Li37Se63 glass (at.%) | ML-r²SCAN (remark: a learned potential made the glass) | DC dielectric constant 12.3
(SnO2)0.599(Ta2O5)0.274(GeO2)0.127 glass | ML-r²SCAN (remark: a learned potential made the glass) | DC dielectric constant 15.1
(B2O3)0.333(SiO2)0.381(GeO2)0.259(P2O5)0.027 glass | ML-r²SCAN (remark: a learned potential made the glass) | DC dielectric constant 4.01
(HfO2)0.703(MgO)0.216(Al2O3)0.043(Nb2O5)0.038 glass | ML-r²SCAN (remark: a learned potential made the glass) | DC dielectric constant 17.7
(Lu2O3)0.923(SrO)0.077 glass | ML-r²SCAN (remark: a learned potential made the glass) | DC dielectric constant 15.1
Si59C8O7H26 glass (at.%, ρ = 1.943 g/cm³) | ML-r²SCAN (remark: a learned potential made the glass) | DC dielectric constant 10.2
amorphous Si70B30 oxynitride with 40% N | ML-r²SCAN (remark: a learned potential made the glass) | DC dielectric constant 5.03
Sn5Ge13Te19Se63 glass (at.%) | ML-r²SCAN (remark: a learned potential made the glass) | DC dielectric constant 12.9
Ga2O3–In2O3–B2O3 glass (46 mol% Ga2O3, 38 mol% In2O3, 16 mol% B2O3) | ML-r²SCAN (remark: a learned potential made the glass) | DC dielectric constant 12.2
Ge7Si35Te58 glass (at.%) | ML-r²SCAN (remark: a learned potential made the glass) | DC dielectric constant 11.7
(Al2O3)0.504(B2O3)0.149(SiO2)0.231(SrO)0.116 glass | ML-r²SCAN (remark: a learned potential made the glass) | DC dielectric constant 7.07
SnO2–SiO2–GeO2 glass (52 mol% SnO2, 31 mol% SiO2, 17 mol% GeO2) | ML-r²SCAN (remark: a learned potential made the glass) | DC dielectric constant 9.3
Ge27Te10Se47S16 glass (at.%) | ML-r²SCAN (remark: a learned potential made the glass) | DC dielectric constant 8.4
amorphous Hf83Mo10Mg7 oxynitride with 53% N | ML-r²SCAN (remark: a learned potential made the glass) | DC dielectric constant 24.9
Al0.43Y0.32Hf0.25O0.65N0.65 glass | ML-r²SCAN (remark: a learned potential made the glass) | DC dielectric constant 16.9
(Ta2O5)0.587(TiO2)0.413 glass | ML-r²SCAN (remark: a learned potential made the glass) | DC dielectric constant 21.3
(HfO2)0.832(ZrO2)0.152(Ta2O5)0.015 glass | ML-r²SCAN (remark: a learned potential made the glass) | DC dielectric constant 20.1
amorphous Zn60Ta21Zr15La4 oxide | ML-r²SCAN (remark: a learned potential made the glass) | DC dielectric constant 18.1
(Na2O)0.305(GeO2)0.582(Ga2O3)0.113 glass | ML-r²SCAN (remark: a learned potential made the glass) | DC dielectric constant 8.1
Si-Mg-La-K-O glass (cation ratio Si:Mg:La:K = 74:12:9:5) | ML-r²SCAN (remark: a learned potential made the glass) | DC dielectric constant 6.24
amorphous Si62H38 at 2.068 g/cm³ | ML-r²SCAN (remark: a learned potential made the glass) | DC dielectric constant 11.8
Ge7Si37Se56 glass (at.%) | ML-r²SCAN (remark: a learned potential made the glass) | DC dielectric constant 7.9
(In2O3)0.6(Al2O3)0.139(SrO)0.261 glass | ML-r²SCAN (remark: a learned potential made the glass) | DC dielectric constant 14.4
amorphous Ti59Na41 oxide | ML-r²SCAN (remark: a learned potential made the glass) | DC dielectric constant 18.0
(Ta2O5)0.95(La2O3)0.05 glass | ML-r²SCAN (remark: a learned potential made the glass) | DC dielectric constant 19.4
amorphous Si78Co11H11 at 2.175 g/cm³ | ML-r²SCAN (remark: a learned potential made the glass) | DC dielectric constant 16.4
(Sc2O3)0.64(Al2O3)0.2(Na2O)0.16 glass | ML-r²SCAN (remark: a learned potential made the glass) | DC dielectric constant 15.2
ZnO–Ga2O3–In2O3 glass (57.1 mol% ZnO, 26.4 mol% Ga2O3, 16.4 mol% In2O3) | ML-r²SCAN (remark: a learned potential made the glass) | DC dielectric constant 13.2
amorphous Ge40Si30Sb4Se26 | ML-r²SCAN (remark: a learned potential made the glass) | DC dielectric constant 16.8
Si0.43B0.28Zn0.23Hf0.06O0.78N0.57 glass | ML-r²SCAN (remark: a learned potential made the glass) | DC dielectric constant 7.7
amorphous Hf61Mg32Al7 oxide | ML-r²SCAN (remark: a learned potential made the glass) | DC dielectric constant 16.3
amorphous Si57Ca43 oxynitride with 52% N | ML-r²SCAN (remark: a learned potential made the glass) | DC dielectric constant 10.9